Estimates, from a fitted model

Columns: ML-estimated highest phonon frequency [cm^-1]; ML-estimated bulk modulus B [GPa]
Ag1 C2 Cl1 (P2₁/c), 1600 21.4
Fe1 O6 Rb2 Re1, 860 79
Cl3 Gd1 K12 O15, 720 29.1
LaCu₀.₃₂Na₀.₀₈Te₂, 190 48.9
As₀.₈P₁.₂O₃, 1200 16.8
Nd1 O12 Sb5, 800 93
Cl1 Te1 Y1, 240 29.0
GdMo₀.₅W₀.₅O₄Cl, 930 68
Cr3 F18 In1 K6, 610 40.0
P2In3As, 320 65
Ga6 Hg2 O26 Si6 Sr3, 1100 94
Hf₀.₀₀₉₇Zr₁.₀₁₀₄Si₀.₉₆₁₂Ge₀.₀₀₉₇P₀.₀₀₇₃O₄, 1000 231
Ga5C3N, 890 143
F1 H2 S2 Tb1, 1900 49.9
Hg1 Te6 Zr3 (Cmmm), 220 34.3
Cr1 O8 Sn3, 800 209
BrH4ClO4, 3100 12.0
AgTe2I, 160 24.9
CaMnH9, 2100 35.7
Tl2Ba3S4, 260 34.4
Sn₃Si₀.₈₂P₀.₁₈, 350 55
Co1 I4 K2 (P4/mmm), 210 10.8
Nd₀.₈₂Sr₁.₁₈NiO₄, 610 138
Cd1 H8 Na6, 960 20.8